Please note that all values here are machine-learned estimates of the indicated method's results, not actual calculations or measurements. Some random noise has been added.

For a single Zr interstitial at the interface of Sr5Ge3 on Si(110) (remark: an idealized interface), the interfacial segregation energy (energy at the preferred interface site, taking the semiconductor interior as zero) expected from surrogate r2SCAN is about -2.1 eV.
Evaluating the complex binding energy (sum of the two neutral formation energies minus that of the neutral pair) for the Ni_i defect immediately neighbouring the Cu-on-Ga substitution in zinc-blende GaP with surrogate HSE06 gives about 2.3 eV.
Our surrogate HSE06 estimate of the pairing energy (isolated neutral defects minus neutral pair, positive if bound) for As substituting for W with a single Sc interstitial as its nearest neighbour in WS2 (P63/mmc) is 1.88 eV.
Estimated pairwise binding energy for θ-Al2O3 containing the Ta interstitial and an extra Pd atom between lattice sites as nearest neighbours (remark: all defects neutral) (surrogate HSE06): 1.2 eV.
What does surrogate HSE06 give for the binding energy of a defect pair in hafnon, HfSiO4 with interstitial Zr next to the Cl interstitial (remark: all defects neutral)? 6.83 eV.
The surrogate r2SCAN dopant segregation energy (positive if the dopant prefers the semiconductor interior to every interface site) for an interface between CaSi and Ge(110) containing the S-on-Ge substitution (remark: an idealized interface) is -2.7 eV.
Within the surrogate r2SCAN approximation, the interfacial work of separation for the Mg(0001)-on-rhombohedral MoB2-type MoB2(10-14) interface carrying N at an areal density of 8.6 nm^-2 (remark: not checked against measurements) takes the value 2.2 J/m2.
In the surrogate r2SCAN description of the Al interstitial located at the Si(111)/Nb6C5 boundary (remark: an idealized interface), the best-site segregation energy is -2.97 eV.
The value we adopt for the surrogate HSE06 binding energy of O substituting for Se next to one P atom in place of a host Se atom in monolayer WSe2 (remark: all defects neutral) is 0.5 eV.
For SiGe, ordered as zinc blende (the real alloy is random) containing P at a site normally held by Ge and an extra B atom between lattice sites as nearest neighbours, surrogate HSE06 gives the binding energy (cost of moving the two defects far apart, all species neutral) as 1.8 eV.
Within the surrogate HSE06 approximation, the neutral-pair binding energy (positive when the pair is more stable than its separate neutral parts) for Si at a site normally held by O and Fe at an interstitial site on neighbouring sites in Ga2O3 takes the value 2.8 eV.
Surrogate r2SCAN | an interface between Nb (bcc) and Si(001) containing the Ru interstitial (remark: an idealized interface) | solute segregation energy (energy with the dopant at its preferred interface site less that with it in the semiconductor) | -2.2 eV
Our surrogate HSE06 estimate of the neutral-pair binding energy (positive when the pair is more stable than its separate neutral parts) for Ni on a host lattice site adjacent to interstitial Hf in Ge (Fd-3m) is 2.2 eV.
Surrogate HSE06 | a defect pair in C with a single Ba atom replacing C next to a substitutional Sr atom | binding energy (neutral pair relative to its separate neutral parts, positive if bound) | 2.9 eV
The surrogate r2SCAN data give the segregation energy per atom (most stable interface position minus a position inside the semiconductor) for Pd at an interstitial site at the junction of Rh (fcc) and Ge(110) (remark: an idealized interface) as -1.8 eV.
Using surrogate HSE06, we find that the binding energy (separated minus paired, all defects neutral) for Au at a site normally held by Si directly beside a vacancy left by a missing O atom in orthorhombic Si2N2O is 5.24 eV.
Surrogate HSE06 pair dissociation energy (energy needed to split the neutral pair into isolated neutral defects) for Bi at a site normally held by S adjacent to a vacant S site in monolayer WS2: 0.47 eV.
As for substitutional Ru on the B site and substitutional F on the As site side by side in BAs, the defect-pair binding energy (all species neutral, positive for attraction) with surrogate HSE06 comes out at 1.7 eV.
